Estimated by a model fitted to DFT

We ran ML-r2SCAN+rVV10 on the Cu2ZnSiS4(010)/hexagonal ZnS(10-10) [4H polytype] interface and found that its interfacial work of separation is 0.53 J/m2.

We ran ML-r2SCAN+rVV10 on the TaAs(103)/Ti3AlC2(0001) interface and found that its interfacial work of separation is 3.75 J/m2.

We ran ML-r2SCAN+rVV10 on the Nb5N6(10-10)/Fe4N(100) interface and found that its interfacial work of separation is 4.09 J/m2.

We ran ML-r2SCAN+rVV10 on the MoC(10-10)/Ag2SO4(111) interface (remark: this method failed a lab check: work of separation) and found that its interfacial work of separation is 1.35 J/m2.

When the ZnO2H2(001)/BeS(111)B interface is calculated with ML-r2SCAN+rVV10, the interfacial work of separation is 1.26 J/m2.

When the Sm(0001)/BaGeO3(001) interface is calculated with ML-r2SCAN+rVV10 (remark: this method failed a lab check: work of separation), the interfacial work of separation is 1.18 J/m2.

We ran ML-r2SCAN+rVV10 on the TbMg(111)/Ti2GaC(0001) interface and found that its interfacial work of separation is 2.9 J/m2.

When Fd-3m Ge(111) on P-3m1 CaMg2Sb2(0001) is calculated with ML-r2SCAN+rVV10, the interfacial work of separation is 1.11 J/m2.